Predictions of a model fitted to DFT for known or invented materials.

## Ca2TiPt3Zn3 (101) in Pnma, #62
ML-r2SCAN results
work function: 3.2 eV

## C in P63/mmc, #194, dilute Sb on a lattice site (Sb_C)
ML-r2SCAN+rVV10 results
enthalpy of solution from the pure element: 4.9 eV

## K2La2Hf3O10 in I4/mmm, (001) surface
ML-r2SCAN+U+rVV10 results
ionization potential: 4.6 eV

## Pt2VO6 in P42/mnm, V and Pt on each other's sites, charge: 0
ML-r2SCAN+U results
antisite pair formation energy (nearby sites): 0.5 eV

## amorphous Si0.92Ta0.05Li0.03O1.01N0.65
an ML model of a learned potential results
ρ: 3.0 g/cm^3

## orthorhombic Rb2P3(111) deposited on orthorhombic CsS(101)
ML-r2SCAN+rVV10 results
remark: this method failed a lab check
interface separation energy: 0.3 J m⁻²

## Ni2NbSb (211) in Fm-3m, #225
ML-r2SCAN results
ΔE_CO* (r2SCAN): -1.9 eV

## MgS0.25Se0.625Te0.125/Zn0.5Mg0.5Te on GaSb(001)
ML-HSE06+SOC results
remark: this method failed a lab check
VBO (MgS0.25Se0.625Te0.125 − Zn0.5Mg0.5Te): -1.0 eV